Crystal & Space group & System & Functional & Remark & Result \\
\hline
interface of GaP₀.₁₈₇₅As₀.₈₁₂₅ with ZnTe₀.₅₆₂₅S₀.₄₃₇₅ on a (001) AlAs₀.₅₆₂₅Sb₀.₄₃₇₅ substrate & - & - & ML-HSE06+SOC & this method failed a lab check & ΔEv (GaAs₀.₈₁₂₅P₀.₁₈₇₅ relative to ZnS₀.₄₃₇₅Te₀.₅₆₂₅) 0.48 eV \\
tetragonal KRb₃Mg₄Bi₂As₂ & P4mm & - & ML-HSE06 & - & predicted bandgap energy 1.10 eV \\
monoclinic SrMn₂N₂ & P2₁/m & - & ML-r²SCAN & - & incompressibility 91 GPa \\
monoclinic Ir₃Ag₂Ge₄ & C2/m & - & ML-r²SCAN & - & incompressibility 148 GPa \\
Ba5Pt2O9 & P321 & I on O's site & ML-HSE06 & further charges may be stable & trap level Et − Ev (+/0) 1.67 eV \\
Ta & Im-3m & dilute Pd solute & ML-r²SCAN & - & dissolution energy from the elemental solute -0.74 eV \\
monoclinic HgGa₄As₄Se & Cm & - & ML-HSE06 & - & predicted bandgap energy 1.00 eV \\
hexagonal CaRh₆Sb₄ & P6̄m2 & - & ML-r²SCAN & - & formation energy -0.60 eV atom⁻¹ \\
orthorhombic MnCu₃Pd₄F₁₆ & Pnc2 & - & ML-r2SCAN+U & - & shear modulus μ 22.2 GPa \\
Pnma PtSi(100) on R-3m KPrS2(10-14) & - & - & ML-r2SCAN+rVV10 with HSE06 band edges & this method failed a lab check; 4f levels left out & Schottky barrier Φn 0.94 eV \\
rhombohedral Tm₂Y₂Rh₃ & R3̄m & - & ML-r²SCAN & 4f levels left out & predicted bandgap energy 0.00 eV \\
BaPd4Ga6 & P-6m2 & - & ML-r²SCAN & - & ωp 5.02 eV \\
tetragonal Y₄ZnCa₃ & P4/mmm & - & ML-r²SCAN & - & shear modulus μ 19.2 GPa \\
triclinic CuP₁₅ & P1̄ & - & ML-HSE06 & - & predicted bandgap energy 1.64 eV \\
amorphous ZrO₂ with an IrMo overlayer & - & - & ML-r²SCAN & a learned potential made the glass & unrelaxed interfacial separation energy per unit area 2.97 J m-2 \\
glassy antimony-tellurium-selenium (15 at.% Sb, 47 at.% Te and 38 at.% Se) & - & - & ML-r2SCAN+rVV10 & a learned potential made the glass & mass density 5.40 g/cc \\
triclinic BaCu₂SnSeS₃ & P1 & Cu vacancy (V_{Cu}), under the most favorable growth conditions for the defect & ML-r2SCAN+rVV10 with HSE06 band edges & further charges may be stable & formation energy ΔEf with the Fermi level at the center of the bandgap 0.19 eV \\
PbSnO3/KTa0.25Nb0.75O3 on LaInO3(001) & - & - & an ML model of a dielectric-dependent hybrid+SOC & this method failed a lab check & ΔEc (KTa₀.₂₅Nb₀.₇₅O₃ relative to PbSnO₃) -0.46 eV \\
SrZr0.75Sn0.25O3/KNbO3 on LaLuO3(001) & - & - & an ML model of a dielectric-dependent hybrid+SOC & this method failed a lab check & ΔEv (SrZr₀.₇₅Sn₀.₂₅O₃ relative to KNbO₃) -0.78 eV \\
amorphous ZrO₂ with a largely disordered Ta₃Sr overlayer & - & - & ML-r²SCAN & a learned potential made the glass; this method failed a lab check & metal gate effective work function 3.50 eV \\
orthorhombic BaIrSb₂ & Cmcm & - & ML-r2SCAN, quasi-harmonic to first order & - & r²SCAN orientation-averaged coefficient of linear thermal expansion at 300 K 12.0 ppm/°C \\
R3m MoS2(0001) on Fm-3m RbF(100) & - & - & ML-r2SCAN+rVV10 with HSE06 band edges & - & ΔEv (MoS₂ relative to RbF) 1.94 eV \\
glassy Si₂₈.₇Mg₈.₆O₅₆.₅N₆.₃ & - & - & ML-r2SCAN+rVV10 & a learned potential made the glass & mass density 2.53 g/cc \\
triclinic C₇H₁₂O₁₀PbS & P1̄ & - & ML-r2SCAN+rVV10 & - & average electron effective mass 5.2 m_0 \\